Estimates for ideal, clean interfaces

formula, theory, remark, work of separation W_sep [J/m^2]
R-3c NdAlO3(01-12) on a Pnma Sb2S3(100) substrate, estimated r²SCAN+rVV10, -, 0.7
Pm-3m TmAu(110) on a Fm-3m GeTe(100) substrate, estimated r²SCAN+rVV10, this method failed a lab check: work of separation, 1.7
I41md NbP(001) on Fm-3m NdSb(100), estimated r²SCAN+rVV10, -, 2.4
P6/mmm NbAu2(10-10) on Pm-3m Fe4N(100), estimated r²SCAN+rVV10, -, 5.1
P4/mmm NbIr(110) on F-43m ScNiSb(100), estimated r²SCAN+rVV10, this method failed a lab check: work of separation, 3.3
I-42d ZnGeP2(101) on a R-3m CsICl2(01-12) substrate, estimated r²SCAN+rVV10, -, 0.4
P42/mnm RuO2(100) on an Im-3m V(110) substrate, estimated r²SCAN+rVV10, -, 6.3
Fm-3m Pb(111) on an I4/mmm TiAl3(101) substrate, estimated r²SCAN+rVV10, -, 1.9
C2/m Ni3Sn4(001) on a P63/mmc Zr(10-11) substrate, estimated r²SCAN+rVV10, -, 3.3
orthorhombic perovskite-structured YAlO3(001)–Ce(111) interface, estimated r²SCAN+rVV10, this method failed a lab check: a work of adhesion's change between two substrates, 1.9
F-43m InP(100) on a Cmcm SnSe(010) substrate, estimated r²SCAN+rVV10, -, 0.6
P63/mmc NiSb(10-10) on Fd-3m MgIn2S4(100), estimated r²SCAN+rVV10, this method failed a lab check: work of separation, 0.5
Fm-3m ScSb(100) on a Fm-3m Cu(110) substrate, estimated r²SCAN+rVV10, -, 1.8
R-3m RbDyS2(0001) on a R-3m CaCN2(01-12) substrate, estimated r²SCAN+rVV10, -, 0.2
Fm-3m NdTe(100) on a Pm-3m TbHg(110) substrate, estimated r²SCAN+rVV10, -, 1.4
Pm-3m Ti3InN(111) on a R-3m RbTmO2(0001) substrate, estimated r²SCAN+rVV10, this method failed a lab check: work of separation, 0.5
I4/mmm ZrH2(101) on P21/c LaVO4(001), estimated r²SCAN+rVV10, this method failed a lab check: work of separation, 1
Fm-3m LaSb(100) on an I-42d CuBS2(103) substrate, estimated r²SCAN+rVV10, this method failed a lab check: work of separation, 1
I4/mmm In(110) on a Pnma NiSi(011) substrate, estimated r²SCAN+rVV10, -, 1.7
Cmcm ScSi(010) on a C2/c V2Se9(110) substrate, estimated r²SCAN+rVV10, this method failed a lab check: work of separation, 1.9
Imma BaAg2(011) on a P4/mbm Nb3Si2(111) substrate, estimated r²SCAN+rVV10, -, 1.8
Fd-3m LuRh2(111) on a C2/m MnPS3(001) substrate, estimated r²SCAN+rVV10, this method failed a lab check: work of separation, 1.7
P4/mmm CoPt(001) on a Pm-3m LaPb3(100) substrate, estimated r²SCAN+rVV10, -, 2.9
I4/mmm In(110) on a Pm-3m RuAl(100) substrate, estimated r²SCAN+rVV10, -, 4.2